{"formula": "Ti12In3GeC4", "sg": "Amm2, orthorhombic", "xc": "ML-r2SCAN, quasi-harmonic to first order", "r2SCAN-calculated average linear thermal expansivity at T = 300 K [ppm/°C]": 7.4}
{"formula": "amorphous Nb65Zr22Ti13 oxide", "xc": "ML-r2SCAN+rVV10", "remark": "a learned potential made the glass", "formation energy relative to the pure elements [eV atom⁻¹]": -3.07}
{"formula": "Ba4Ta2WO12 (barium tantalum tungsten oxide)", "sg": "R3m, rhombohedral", "case": "(0001) face, from the bulk band edges", "xc": "ML-HSE06", "valence band maximum below the vacuum level [eV]": 5.79}
{"formula": "CrSc2VO6 (chromium scandium vanadium oxide)", "sg": "P1, triclinic", "xc": "ML-r2SCAN+U", "bulk modulus B_0 [GPa]": 200}
{"formula": "Rb4TeI2", "sg": "Cmmm, orthorhombic", "xc": "ML-r2SCAN", "bulk modulus B_0 [GPa]": 8.7}
{"formula": "GeTeO5", "sg": "P21", "xc": "ML-r2SCAN", "CBM effective mass [m0]": 0.42}
{"formula": "MgAl2B6 (magnesium aluminum boride)", "sg": "P6/mmm, hexagonal", "xc": "ML-r2SCAN", "E_form [eV atom⁻¹]": -0.10}
{"formula": "amorphous Ti61Si39 oxynitride with 40% N", "xc": "ML-HSE06", "remark": "a learned potential made the glass", "predicted E_gap (incl. tail states) [eV]": 2.81}
{"formula": "InSe2", "sg": "P-1", "xc": "ML-r2SCAN", "shear modulus of elasticity [GPa]": 10.4}
{"formula": "a-Tb0.7Si0.3O1.65 gate dielectric on single-layer MoS2", "xc": "ML-r2SCAN with hybrid band edges", "remark": "a learned potential made the glass; this method failed a lab check; 4f levels left out", "electron tunneling barrier [eV]": 3.32}
{"formula": "BaGeSiS4", "sg": "P21/m, monoclinic", "case": "Al substituting for Ge", "xc": "ML-r2SCAN+rVV10 with HSE06 band edges", "remark": "further charges may be stable", "transition level ε(+/0) measured from the VBM [eV]": 2.16}
{"formula": "tellurium hafnium titanium oxide glass (Te0.63Hf0.26Ti0.11O2)", "xc": "ML-r2SCAN+rVV10", "remark": "a learned potential made the glass", "mass density (ρ) [g cm⁻³]": 6.10}
{"formula": "a-Ge2Ta2O9 gate dielectric on single-layer WS2", "xc": "ML-r2SCAN with hybrid band edges", "remark": "a learned potential made the glass; this method failed a lab check", "electron tunneling barrier [eV]": 0.83}
{"formula": "B16Se15S", "sg": "Cm, monoclinic", "case": "(20-3) face, from the bulk band edges", "xc": "ML-HSE06", "valence band maximum below the vacuum level [eV]": 5.73}
{"formula": "ZnEu4O5 (zinc europium oxide)", "sg": "I4/m, tetragonal", "xc": "ML-r2SCAN", "E_form [eV atom⁻¹]": -2.77}
{"formula": "Lu3InN4", "sg": "P2/c", "case": "In on Lu's site", "xc": "ML-r2SCAN with HSE06 band edges", "remark": "further charges may be stable", "transition level ε(+/0) measured from the VBM [eV]": 0.01}